ML-r2SCAN+rVV10 predicts that a RbErO2(10-14) [R-3m]/SnTe(111) [Fm-3m] stack (remark: this method failed a lab check) has a work of separation of 0.57 J/m².

ML-r2SCAN+rVV10 gives a Si3Ge(112) [P-4m2] [diamond structure (110)]/Ga2O3(100) [C2/m] stack (remark: this method failed a lab check) a work of separation of 0.95 J/m².

ML-r2SCAN+rVV10 predicts that an OsAs2(010) [Pnnm]/BiVO4(010) [C2/c] stack (remark: this method failed a lab check) has a work of separation of 0.77 J/m².

ML-r2SCAN+rVV10 gives a W(110) [Pm-3n]/Li2AgSb(110) [F-43m] stack (remark: this method failed a lab check) a work of separation of 2.61 J/m².

ML-r2SCAN+rVV10 gives a ZrS2(0001) [P-3m1]/InAs(110) [F-43m] stack (remark: this method failed a lab check) a work of separation of 0.22 J/m².

ML-r2SCAN+rVV10 gives a SnF4(001) [I4/mmm]/ZrH2(101) [I4/mmm] stack (remark: this method failed a lab check) a work of separation of 1.87 J/m².

ML-r2SCAN+rVV10 predicts that a BaTe(100) [Fm-3m]/Y2SiO5(11-1) [C2/c] stack (remark: this method failed a lab check) has a work of separation of 0.77 J/m².

ML-r2SCAN+rVV10 gives an InP(110) [F-43m]/Ba2ZnN2(001) [I4/mmm] stack (remark: this method failed a lab check) a work of separation of 0.64 J/m².

ML-r2SCAN+rVV10 gives Fm-3m ZrO2(110) on Fd-3m La2Hf2O7(110) (remark: this method failed a lab check) a work of separation of 1.84 J/m².

ML-r2SCAN+rVV10 gives a B6As(10-11) [R-3m]/CuSbS2(001) [Pnma] stack (remark: this method failed a lab check) a work of separation of 1.77 J/m².

ML-r2SCAN+rVV10 gives a SiO2(100) [P41212]/FeAs2(101) [Pnnm] stack (remark: this method failed a lab check) a work of separation of 1.83 J/m².

ML-r2SCAN+rVV10 predicts that Im-3m W(100) on I41/a CaWO4(001) (remark: this method failed a lab check) has a work of separation of 2.08 J/m².

ML-r2SCAN+rVV10 gives an AuSn4(010) [Ccce]/PdHg(101) [P4/mmm] stack (remark: this method failed a lab check) a work of separation of 1.46 J/m².

ML-r2SCAN+rVV10 predicts that a BAs(111)A [F-43m]/Si(111) [Fd-3m] stack, coincidence cell 3 (remark: this method failed a lab check) has a work of separation of 2.69 J/m².

ML-r2SCAN+rVV10 predicts that an YZn(100) [Pm-3m]/BiAlO3(11-20) [R3c] stack (remark: this method failed a lab check) has a work of separation of 3.90 J/m².

ML-r2SCAN+rVV10 gives a TiSi2(010) [Cmcm]/BN(0001) [P63/mmc] stack (remark: this method failed a lab check) a work of separation of 0.53 J/m².

ML-r2SCAN+rVV10 gives a HfH2(101) [I4/mmm]/FeCo(110) [Pm-3m] stack (remark: this method failed a lab check) a work of separation of 3.31 J/m².

ML-r2SCAN+rVV10 predicts that an AlInP2(001) [P-4m2] [zincblende (100)]/Ge(100) [Fd-3m] stack (remark: this method failed a lab check) has a work of separation of 1.52 J/m².

ML-r2SCAN+rVV10 predicts that an AlGaAs2(001) [P-4m2] [zincblende (100)]/C(111) [Fd-3m] stack, coincidence cell 2 (remark: this method failed a lab check) has a work of separation of 2.97 J/m².

ML-r2SCAN+rVV10 predicts that a PaAs(100) [Fm-3m]/ZrO2(001) [P42/nmc] stack (remark: this method failed a lab check) has a work of separation of 1.52 J/m².

ML-r2SCAN+rVV10 predicts that a Sb2Se3(100) [Pnma]/AgScO2(0001) [R-3m] stack (remark: this method failed a lab check) has a work of separation of 1.03 J/m².

ML-r2SCAN+rVV10 gives an Ag(110) [Fm-3m]/Mg(0001) [P63/mmc] stack (remark: this method failed a lab check) a work of separation of 1.82 J/m².

ML-r2SCAN+rVV10 gives a MnPt(001) [P4/mmm]/Mo2N(001) [I41/amd] stack, coincidence cell 2 (remark: this method failed a lab check) a work of separation of 3.53 J/m².

ML-r2SCAN+rVV10 gives a Ti3Se4(10-10) [P63/m]/NdSb(100) [Fm-3m] stack (remark: this method failed a lab check) a work of separation of 0.97 J/m².

ML-r2SCAN+rVV10 gives a CaNb2O6(100) [Pbcn]/GeO2(110) [P42/mnm] stack, coincidence cell 2 (remark: this method failed a lab check) a work of separation of 0.57 J/m².

ML-r2SCAN+rVV10 predicts that a PrCd(111) [Pm-3m]/AuSn(10-10) [P63/mmc] stack (remark: this method failed a lab check) has a work of separation of 2.38 J/m².

ML-r2SCAN+rVV10 gives Fm-3m Cu(111) on Fm-3m TaC(100) (remark: this method failed a lab check) a work of separation of 2.40 J/m².

ML-r2SCAN+rVV10 predicts that a Tc(0001) [P63/mmc]/ZrGeO4(001) [I41/a] stack (remark: this method failed a lab check) has a work of separation of 1.81 J/m².

ML-r2SCAN+rVV10 predicts that a BeTe(110) [F-43m]/ThSiO4(100) [I41/amd] stack (remark: this method failed a lab check) has a work of separation of 1.15 J/m².

ML-r2SCAN+rVV10 predicts that a MgO(100) [Fm-3m]/SrSiO3(100) [C2/c] stack, coincidence cell 2 (remark: this method failed a lab check) has a work of separation of 0.54 J/m².

ML-r2SCAN+rVV10 gives Pm-3m HfIr3(100) on P63/mmc Ti2AlN(0001) (remark: this method failed a lab check) a work of separation of 6.81 J/m².

ML-r2SCAN+rVV10 gives a ZrTe3(001) [P21/m]/BaCu2O2(001) [I41/amd] stack (remark: this method failed a lab check) a work of separation of 0.68 J/m².